Machine-learning estimates for real and hypothetical materials

Crystal & Symmetry & System & Method & Remark & Result \\
\hline
Al3FeO6 & R-3c & (01-12) surface, from the bulk band edges & ML-r2SCAN & - & ionisation energy 6.58 eV \\
(010) Zr2Be3Nb12BiC7 surface & Cm, monoclinic & - & ML-r2SCAN & - & surface energy γ 2.29 J/m^2 \\
K5Rb15Pa4O20 & Pm & - & ML-r2SCANh & - & formation enthalpy -2.24 eV/atom \\
LiAlSi & P4/nmm, tetragonal & - & ML-r2SCAN & - & B0 57 GPa \\
(105) BaHf3BeSi3N8 surface & I4/mmm, tetragonal & - & ML-r2SCAN & - & work function φ 3.04 eV \\
BaSe & Pmmn, orthorhombic & - & ML-HSE06 & - & predicted bandgap energy 2.69 eV \\
(101) Np6Sb8Te2Se9S4 surface & Pnma, orthorhombic & - & an ML model of the study of adsorption in HSE06+D4 (starting from r2SCAN's structures) & - & HSE06-D4 Ead of H -0.10 eV \\
a-La0.66Nb0.34O1.84 & - & - & ML-r2SCAN+rVV10 & a learned potential made the glass & density 5.80 g/cm3 \\
Rb5VS4F2 & Amm2, orthorhombic & - & ML-HSE06 & - & electronic dielectric constant 2.95 \\
Ir (111)–B-terminated aluminium diboride-type ZrB2 (0001) interface & - & - & ML-r2SCAN+rVV10 & this method failed a lab check & interfacial work of separation 5.02 J/m^2 \\
La2S3 & C2/m, monoclinic & V(S) & ML-HSE06 & further charges may be stable & ε(+1/0) − Ev 2.58 eV \\
(10-17) Li3Sc5Se8 surface & R-3m, rhombohedral & - & ML-r2SCAN+rVV10 & - & surface energy γ 0.67 J/m^2 \\
(11-22) MgHfSe3 surface & P6322, hexagonal & from the bulk band edges & ML-HSE06 & - & ionisation energy 6.12 eV \\
Cu2Au3Zn3 & P-62m, hexagonal & neutral V(Cu), Cu-rich & ML-r2SCAN & - & E_form 0.35 eV \\
Fm-3m Au(100) on Fm-3m MnO(100) & - & - & ML-r2SCAN+rVV10 with HSE06 band edges & this method failed a lab check & n-type SBH 1.65 eV \\
HfW2 on a CdTe (001) substrate & - & - & ML-r2SCAN & - & specific interface energy γi 0.98 J/m^2 \\
TiB2 on a Ge (111) substrate & - & - & ML-r2SCAN & - & specific interface energy γi 2.16 J/m^2 \\
YZn3 on a F-terminated diamond (111) substrate & - & - & ML-r2SCAN & - & specific interface energy γi -4.73 J/m^2 \\
Sr3Ir/a-Al2O3, with 4.5 interfacial O atoms per nm² & - & - & ML-r2SCAN & a learned potential made the glass & work of adhesion Wad for rigid separation 2.32 J/m^2 \\
Re (0001)–rock salt-type NaCl (001) interface & - & - & ML-r2SCAN+rVV10 with HSE06 band edges & - & n-type SBH 2.85 eV \\
(10-2) C7PoO16 surface & P2, monoclinic & - & ML-r2SCAN & - & surface energy γ 0.22 J/m^2 \\
junction between In0.625Al0.3125Ga0.0625As0.75P0.25 and InxAl1−xAs (x = 0.4375) on a (001) InP substrate & - & - & ML-HSE06+SOC & this method failed a lab check & barrier height for holes going from the first layer to the second layer 0.04 eV \\
junction between GaAs1−xPx (x = 0.125) and Al0.5Ga0.5P0.625Sb0.375 on a (001) GaAs substrate & - & - & ML-HSE06+SOC & this method failed a lab check & barrier height for holes going from the first layer to the second layer -0.14 eV \\
Er2GeSn2 & Immm & (010) surface & ML-r2SCAN & - & surface energy γ 0.79 J/m^2 \\